Estimates, from a fitted model

For each compound: ML-estimated phononic thermal conductivity [W/(m K)]; ML-estimated thermal expansion coefficient [ppm/K]
Rh-Sn compound RhSn3, 1.7 13.5
barium lanthanum neodymium sulfide Ba3LaNdS6, 1.0 13.2
In0.9Ga0.1SiTe3, 0.9 14.1
Ti-In-Co compound TiInCo2 (Fm-3m), 14 11.4
copper silver indium telluride Cu0.55Ag0.45InTe2, 2.0 8.2
calcium gallium antimonide Ca3GaSb3, 1.3 15.3
CeHo3O6, 4.5 8.2
manganese cadmium antimonide MnCd2Sb2, 1.1 14.1
Nb-Al-Fe compound NbAlFe2, 22 8.4
iron bismuth telluride FeBi2Te (Im-3), 1.2 15.7
zinc thallium tin selenide ZnTl2SnSe4, 0.48 11.2
LuNi0.91Co0.09Sb, 4.1 11.2
Eu11In9Ni4, 1.8 20.7
Si2As2Te5, 0.72 16.7
AgNdO2, 9 4.6
samarium thallium selenide SmTlSe2, 1.0 15.2
Na-Ca-Bi compound NaCaBi, 1.5 21.7
Dy-Au-In-Al compound DyAu3In0.7Al6.3, 2.9 12.9
OsSn2Te (Im-3), 2.5 10.0
manganese thallium iodide MnTlI, 1.1 26.0
Ni-Pd-Bi compound Ni0.98Pd0.02Bi3, 1.1 16.9
barium calcium tantalum antimonide Ba0.784Ca0.196Ta4Sb12.08 (Im-3), 1.5 11.2
Sm-Pb-Au compound SmPbAu, 3.0 13.3
GeNa2S3, 1.2 21.0
cerium rhodium antimonide CeRh4Sb12, 2.4 10.5
NiP6Ru, 16 7.3
CsSe6Si, 0.70 25.9
lanthanum copper antimonide LaCu4Sb3, 1.7 17.1
thulium cobalt phosphide TmCoP, 6.7 10.8
FeNdP2 (Im-3), 6.2 11.8
In8N7Sb, 19 4.8
Mn-Re-Bi compound MnReBi, 3.9 13.0